compound	functional	remark	electron barrier from the first layer into the second [eV]
interface of YxBi1−xScO3 (x = 0.5) with CaHfxSn1−xO3 (x = 0.25), coherently strained to (001)-oriented PrScO3	an ML model of a dielectric-dependent hybrid + SOC	this method failed a lab check	-0.29
interface of La0.5Y0.5Al0.25Sc0.75O3 with BaTiO3, coherently strained to (001)-oriented SrTiO3	an ML model of a dielectric-dependent hybrid + SOC	this method failed a lab check	-3.04
interface of β-AlxIn1−xGaO3 (x = 0.75) with β-AlGaO3, coherently strained to (−201)-oriented β-Al1.25In0.5Ga0.25O3	an ML model of a dielectric-dependent hybrid + SOC	this method failed a lab check	0.26
interface of Ba0.5Pb0.5Hf0.5Sn0.5O3 with KTaxNb1−xO3 (x = 0.5), coherently strained to (001)-oriented Ca0.5Pb0.5HfO3	an ML model of a dielectric-dependent hybrid + SOC	this method failed a lab check	-1.56
CaSn0.5Ge0.5O3/La0.5Y0.5ScO3 on SrSnO3(001)	an ML model of a dielectric-dependent hybrid + SOC	this method failed a lab check	2.68
La0.5Bi0.5InO3/Sr0.5Pb0.5Hf0.75Sn0.25O3 on Sr0.5Pb0.5Zr0.5Hf0.5O3(001)	an ML model of a dielectric-dependent hybrid + SOC	this method failed a lab check	0.40
Ba0.5Pb0.5Hf0.25Sn0.75O3/LaAl0.75In0.25O3 on LaScO3(001)	an ML model of a dielectric-dependent hybrid + SOC	this method failed a lab check	1.72
interface of β-Al0.75In0.5Ga0.75O3 with β-(AlxGa1−x)2O3 (x = 0.75), coherently strained to (010)-oriented β-In0.25Ga1.75O3	an ML model of a dielectric-dependent hybrid + SOC	this method failed a lab check	1.36
interface of β-Ga2O3 with β-Al0.75In0.5Ga0.75O3, coherently strained to (−201)-oriented β-Al0.25Ga1.75O3	an ML model of a dielectric-dependent hybrid + SOC	this method failed a lab check	0.18
interface of β-(AlxGa1−x)2O3 (x = 0.125) with β-Al1.25In0.25Ga0.5O3, coherently strained to (−201)-oriented β-Al1.5Ga0.5O3	an ML model of a dielectric-dependent hybrid + SOC	this method failed a lab check	0.56
interface of PbSnO3 with YScxLu1−xO3 (x = 0.5), coherently strained to (001)-oriented SrZr0.75Sn0.25O3	an ML model of a dielectric-dependent hybrid + SOC	this method failed a lab check	3.24
interface of β-AlGaO3 with β-AlxIn1−xGaO3 (x = 0.75), coherently strained to (010)-oriented β-Al0.75Ga1.25O3	an ML model of a dielectric-dependent hybrid + SOC	this method failed a lab check	-0.65
BaZrO3/CaSnO3 on Ba0.5Pb0.5Zr0.5Sn0.5O3(001)	an ML model of a dielectric-dependent hybrid + SOC	this method failed a lab check	-1.38
interface of β-AlxIn1−xGaO3 (x = 0.5) with β-Ga2O3, coherently strained to (010)-oriented β-Al0.75Ga1.25O3	an ML model of a dielectric-dependent hybrid + SOC	this method failed a lab check	0.18
NaTaO3/Ba0.5Sr0.5GeO3 on LaAl0.75Sc0.25O3(001)	an ML model of a dielectric-dependent hybrid + SOC	this method failed a lab check	-2.10
interface of KTaxSb1−xO3 (x = 0.5) with LaScO3, coherently strained to (001)-oriented SrTiO3	an ML model of a dielectric-dependent hybrid + SOC	this method failed a lab check	1.45